A fitted model's guesses (not first-principles results).

ML-DFT (r2SCAN) gives a neutral P vacancy in ZnGeP2 (I-42d) (P-rich) an energy of formation of 2.41 eV.
ML-DFT (r2SCAN) predicts that a (201)-oriented surface of YPdGe (Pnma, orthorhombic) has a WF of 3.50 eV.
an ML model of a dielectric-dependent hybrid with spin–orbit coupling predicts that the β-(Al$_{x}$Ga$_{1-x}$)$_{2}$O$_{3}$ (x = 0.75)–β-Al$_{0.25}$In$_{0.25}$Ga$_{1.5}$O$_{3}$ heterointerface, pseudomorphic on β-Al$_{0.25}$Ga$_{1.75}$O$_{3}$(010) (remark: this method failed a lab check) has a VBM of β-Al$_{1.5}$Ga$_{0.5}$O$_{3}$ relative to β-Al$_{0.25}$In$_{0.25}$Ga$_{1.5}$O$_{3}$ of -0.15 eV.
ML-DFT (r2SCAN) predicts that Li$_{27}$Be$_{2}$Tl$_{9}$Cl$_{40}$ (P$\bar{4}$2m, tetragonal) has a CBM effective mass of 1.05 mₑ.
ML-DD-RSH-CAM with spin-orbit coupling gives BiZn$_{2}$AsO$_{6}$ (Pnma, orthorhombic) a predicted electronic band gap of 5.01 eV.
an ML model of a learned potential predicts that amorphous 46.5SrO–45.4SiO$_{2}$–8.1Sc$_{2}$O$_{3}$ (mol%) has a ρ$_{mass}$ of 3.60 g/cm³.
ML-DFT (r2SCAN) predicts that Nb$_{2}$IrS$_{6}$ (P4$_{2}$/mnm, tetragonal) has an average linear thermal expansivity at T = 300 K of 9.6 ppm/K.
ML-DFT (r2SCAN) predicts that V$_{4}$Zn$_{9}$As$_{2}$O$_{24}$ (Ccc2, orthorhombic) has a CBM effective mass of 4.1 mₑ.
ML-r2SCAN+rVV10 gives Ir(111) on top of Co-terminated FeSi-structured CoSi(111) (remark: this method failed a lab check) a work of interfacial separation per unit area of 4.12 J m-2.
ML-DFT (r2SCAN) predicts that Y3Sc5 (P4/mmm) has a modulus of rigidity (G) of 28.9 GPa.
an ML model of the study of a defect (r2SCAN, against HSE06's band edges) predicts that interstitial Zn (Zn$_{\mathrm{i}}$) in In$_{3}$AlP$_{4}$ (P$\bar{4}$3m, cubic) (remark: further charges may be stable) has a defect formation energy E$_{f}$ (E$_{F}$ at midgap, most favorable chemical potentials) of 1.90 eV.
ML-DFT (r2SCAN) predicts that YAl (Cmcm, orthorhombic) has an electron-phonon resistivity at 300 K of 37.7 uOhm cm.
ML-DFT (r2SCAN) gives a (101)-oriented surface of Rh$_{2}$MnSn (I4/mmm, tetragonal) a WF of 4.00 eV.
ML-DFT (r2SCAN) predicts that a (210)-oriented surface of LaAlGe$_{2}$O$_{7}$ (P2$_{1}$/c, monoclinic) has a surface formation energy of 1.10 J m-2.
ML-r2SCAN+U and HSE06 predicts that Y$_{2}$CrSbO$_{6}$ (P2$_{1}$/c, monoclinic) has an ε$_{inf}$ of 4.84.
ML-HSE06 with spin–orbit coupling gives GaAs/GaAs0.5Sb0.5 on InP(001) (remark: this method failed a lab check) a VBM of GaAs relative to GaAs$_{0.5}$Sb$_{0.5}$ of -0.21 eV.
ML-r2SCAN+rVV10 with HSE06 band edges predicts that Sb on Te's site in NaAg5Te3 (P42/mnm) (remark: further charges may be stable) has an ε(+/0) − E$_{v}$ of 0.01 eV.
ML-r2SCAN+rVV10 predicts that a-Sb$_{51}$Se$_{35}$Ge$_{14}$ (remark: a learned potential made the glass) has a mass density ρ$_{m}$ of 5.51 g/cm³.
ML-r2SCAN+rVV10 predicts that the (001) surface of CsRb(SH)2 (Pm) has a surface formation energy of 0.21 J m-2.
ML-r2SCAN+rVV10 with HSE06 band edges predicts that CsBr(110) [Pm$\bar{3}$m] contacted by CuAl$_{2}$(110) [I4/mcm] (remark: this method failed a lab check) has an electron barrier height of 2.49 eV.
ML-DFT (r2SCAN) gives a (110)-oriented surface of CoTa$_{2}$O$_{6}$ (P4$_{2}$/mnm, tetragonal) an IP of 6.23 eV.
an ML model of a learned potential gives amorphous 38.9Al$_{2}$O$_{3}$–55.6SiO$_{2}$–5.6TiO$_{2}$ (mol%) a ρ$_{mass}$ of 2.57 g/cm³.
ML-DFT (r2SCAN) gives a (201)-oriented surface of Tl$_{2}$Ge$_{3}$Ir$_{8}$O$_{25}$ (P$\bar{4}$2$_{1}$m, tetragonal) a surface formation energy of 1.54 J m-2.
ML-DFT (r2SCAN) gives amorphous Zr72Co21Ni7 (remark: a learned potential made the glass) a formation energy relative to the pure elements of -0.07 eV per atom.